Crystal, Space group, Case, Functional, Migration energy ΔEm [eV]
Ca4ZrO6, "R-3c, rhombohedral", "O vacancy migration, path: the easiest", ML-r2SCAN on a learned potential's paths, 0.58
Ti6AuSb, "Pm-3, cubic", "Au vacancy migration, path: the easiest", ML-r2SCAN on a learned potential's paths, 2.86
YMoO4Br, "C2/m, monoclinic", "Br vacancy migration, ion charge: -1, path: the easiest", ML-HSE06 on a learned potential's paths, 1.05
In3Ga27Sn2O48, P1, "Ga migration by the interstitial mechanism, charge: 2, path: the easiest", ML-r2SCAN on a learned potential's paths, 1.24
Ca2HfTiO6, "Fm-3m, cubic", "interstitial Ca diffusion, ion charge: 2, path: the easiest", ML-HSE06 on a learned potential's paths, 0.67
LaCrOSe2, "C2/m, monoclinic", "O vacancy migration, path: the easiest", ML-r2SCAN on a learned potential's paths, 1.40
Al15Sn8SbO32, "P1, triclinic", "O vacancy migration, ion charge: -2, path: the easiest", ML-HSE06 on a learned potential's paths, 1.05
Ba2VP4, I-42d, "Ba migration by the interstitial mechanism, charge: 3, path: the easiest", ML-HSE06 on a learned potential's paths, 0.43
LaTaN, "P4/nmm, tetragonal", "N vacancy migration, path: the easiest", ML-r2SCAN on a learned potential's paths, 2.30
LiBe2BO4, "Pc, monoclinic", "interstitial O diffusion, ion charge: -2, path: the easiest", ML-r2SCAN on a learned potential's paths, 0.47
Hf4Ge3Si, P21/m, "Ge migration by the vacancy mechanism, path: the easiest", ML-r2SCAN on a learned potential's paths, 0.82
Ba2Ge6O13, "C2/m, monoclinic", "Ba vacancy migration, ion charge: 2, path: the easiest", ML-HSE06 on a learned potential's paths, 2.02
K4NaCaNi6O12, "P1, triclinic", "interstitial O diffusion, ion charge: -2, path: the easiest", ML-HSE06 on a learned potential's paths, 1.17
Nb2O5, "C2/c, monoclinic", "O vacancy migration, ion charge: -2, path: the easiest", ML-r2SCAN on a learned potential's paths, 1.13
WGa5, "P6_322, hexagonal", "Ga vacancy migration, path: the easiest", ML-r2SCAN on a learned potential's paths, 0.45
BaCoTe3, "Pnma, orthorhombic", "interstitial Te diffusion, path: the easiest", ML-r2SCAN on a learned potential's paths, 0.16
Ga5AlSb5As, "Pmm2, orthorhombic", "As vacancy migration, path: the easiest", ML-r2SCAN on a learned potential's paths, 2.28
HfSiO4, "P-1, triclinic", "O vacancy migration, ion charge: -2, path: the easiest", ML-HSE06 on a learned potential's paths, 0.90
Rh2O3, R-3c, "O migration by the interstitial mechanism, path: the easiest", ML-HSE06 on a learned potential's paths, 1.02
Cd2TeS, P-4m2, "Cd migration by the vacancy mechanism, charge: 2, path: the easiest", ML-r2SCAN+rVV10 on a learned potential's paths, 0.70
CdIn2Te4, "I-4, tetragonal", "Cd vacancy migration, ion charge: 2, path: the easiest", ML-HSE06 on a learned potential's paths, 1.22
Ca2PdTiO6, P21/c, "O migration by the vacancy mechanism, charge: -2, path: the easiest", ML-HSE06 on a learned potential's paths, 1.02
Ag2CaSiS4, Pmn21, "Ag migration by the vacancy mechanism, charge: 1, path: the easiest", ML-r2SCAN on a learned potential's paths, 0.35
Sr4Sc2Cr2Cu3O16, P-1, "O migration by the vacancy mechanism, charge: -2, path: the easiest", ML-r2SCAN+U on a learned potential's paths, 0.76
AuTi7N8, "Fm-3m, cubic", "N vacancy migration, path: the easiest", ML-r2SCAN on a learned potential's paths, 2.69
BaNb2O6, "C222_1, orthorhombic", "O vacancy migration, ion charge: -2, path: the easiest", ML-r2SCAN on a learned potential's paths, 0.86
F2GaN, "P1, triclinic", "N vacancy migration, path: the easiest", ML-r2SCAN on a learned potential's paths, 1.06
Mg2OsGa10, "I4/mmm, tetragonal", "interstitial Ga diffusion, path: the easiest", ML-r2SCAN on a learned potential's paths, 0.40
LaZn7Al5, "Imm2, orthorhombic", "Al vacancy migration, path: the easiest", ML-r2SCAN on a learned potential's paths, 0.72
TbFeC, "P4_2/mmc, tetragonal", "C vacancy migration, path: the easiest", ML-r2SCAN on a learned potential's paths, 2.50
Ca3Ge2O7, "Cmcm, orthorhombic", "O vacancy migration, ion charge: -2, path: the easiest", ML-r2SCAN on a learned potential's paths, 0.64
FeB-type ZrGe, -, "Ge vacancy migration, path: the easiest", ML-r2SCAN on a learned potential's paths, 0.73